Estimates from a network trained on simulations for known or invented materials (not first-principles results).

ML-r²SCAN run on Ti₂NbMn (110) surface (P4/mmm, tetragonal) finished: vacuum work function = 4.41 eV